Estimated by a model fitted to DFT

[ML-HSE06] β-Ga2O3, nearest-neighbour pair of a single C interstitial and one Cd atom in place of a host Ga atom (remark: shallow levels aren't counted): ε(0/-1) measured down from the conduction band edge = 0.45 eV
[ML-estimated HSE06] wurtzite GaN, Be interstitial next to a Li_i interstitial (remark: shallow levels aren't counted): CBM-referenced depth of ε(+3/+1) = 0.32 eV
[surrogate HSE06] wurtzite AlN, single H interstitial with P substituting for Al as its nearest neighbour (remark: shallow levels aren't counted): transition level below conduction band (+1/-1) = 1.17 eV
[ML-estimated HSE06] α-Al2O3 (R-3c), Ca on Al's site next to Sn on Al's site (remark: shallow levels aren't counted): depth of the 0/-2 level below the CBM = 1.9 eV
[surrogate HSE06] HfO2 (Pca21), F on O's site next to interstitial N (remark: shallow levels aren't counted): 0/-2 transition level relative to the CBM (downward) = 0.77 eV
[ML-predicted HSE06] Hf0.5Zr0.5O2 in hafnia's polar orthorhombic form, with Hf and Zr in alternate (001) planes, one K atom in an interstitial position and the Sc-on-Hf substitution side by side (remark: shallow levels aren't counted): distance of the 0/-2 level below the conduction band = 0.09 eV
[ML-HSE06] 4H-SiC, N on C's site next to interstitial Cu (remark: shallow levels aren't counted): charge transition level (+2/0) below the conduction band minimum = 1.24 eV
[ML-predicted HSE06] Si-I, Mn at an interstitial site adjacent to Pt substituting for Si (remark: shallow levels aren't counted): distance of the 0/-1 level below the conduction band = 0.19 eV
[ML-predicted HSE06] wurtzite ZnO, C on O's site next to interstitial Fe (remark: shallow levels aren't counted): transition level below conduction band (+2/+1) = 1.13 eV
[ML-estimated HSE06] rutile GeO2, complex of an extra Cu atom between lattice sites and substitutional Ga on the Ge site at nearest-neighbour separation (remark: shallow levels aren't counted): distance of the +1/0 level below the conduction band = 1.42 eV
[ML-predicted HSE06] monoclinic ZrO2, complex of C on the Zr site and N in place of one O atom (remark: shallow levels aren't counted): +5/+4 level below the conduction band minimum = 4.25 eV